Compound, Method, Result
tetragonal zirconia(100)/CuBS₂(101) interface, ML-r2SCAN+rVV10 with HSE06 band edges, Ev(ZrO₂) - Ev(CuBS₂) -2.67 eV
"R-3 MgPdF6(01-12) on P3221 SiO2(10-11), fit 3", ML-r2SCAN+rVV10 with HSE06 band edges, Ev(MgPdF₆) - Ev(SiO₂) -1.03 eV